Surrogate-model predictions

A nearest-neighbor Ti(C)–H(i) pair in 4H-SiC was studied in ML-estimated HSE06, where its binding energy E_b for E_F at the VBM (positive means attraction) equals 0.29 eV.
As on C's site next to Ga on C's site in C [Fd-3m] was studied in ML-HSE06, where its binding energy E_b for neutral pair from neutral constituents (positive means attraction) equals 3.94 eV.
A nearest-neighbor Vac(O)–Cu(i) pair in monoclinic HfO2 was studied in surrogate HSE06, where its binding energy E_b for Vac(O)^{-1} + Cu(i)^{-1} → (Vac(O)–Cu(i))^{-2} (positive means attraction) equals 1.42 eV.
Within ML-predicted HSE06, a pair made of substitutional Ga and a vanadium interstitial defect in diamond-cubic Ge is found to have a binding energy E_b for E_F at the CBM (positive means attraction) of 0.43 eV.
A nearest-neighbor Vac(N)–F(i) pair in wurtzite GaN [P63mc, No. 186] was studied in surrogate HSE06, where its binding energy E_b for Vac(N)^{+1} + F(i)^{-1} → (Vac(N)–F(i))^{0} (positive means attraction) equals 1.72 eV.
Within ML-estimated r²SCAN, Hf hopping between interstitial positions in hexagonal AlN [P63mc, No. 186] (wurtzite, 1+ charge state) is found to have a migration barrier of 1.61 eV.
Ru hopping between interstitial positions in cubic Si [Fd-3m, No. 227] (diamond-cubic, 2+ charge state) was studied in ML-r²SCAN, where its migration barrier equals 1.33 eV.
A pair made of a substitutional W impurity at the Al site and a vanadium interstitial defect in sapphire (Al2O3) was studied in estimated HSE06, where its binding energy E_b for W(Al)^{0} + vanadium(i)^{+1} → (W(Al)–vanadium(i))^{+1} (positive means attraction) equals 1.45 eV.
Sb hopping between interstitial positions in tetragonal TiO2 [P42/mnm, No. 136] (rutile, 1- charge state) was studied in ML-predicted r²SCAN, where its migration barrier equals 1.08 eV.
Sb on Si's site next to Y on Si's site in α-quartz SiO2 [P3221] was studied in ML-estimated HSE06, where its binding energy E_b for Sb(Si)^{+1} + Y(Si)^{-1} → (Sb(Si)–Y(Si))^{0} (positive means attraction) equals 1.2 eV.
Within surrogate HSE06, a nearest-neighbor Hf(Zr)–P(O) pair in monoclinic ZrO2 is found to have a binding energy E_b for Hf(Zr)^{0} + P(O)^{+7} → (Hf(Zr)–P(O))^{+7} (positive means attraction) of 0.11 eV.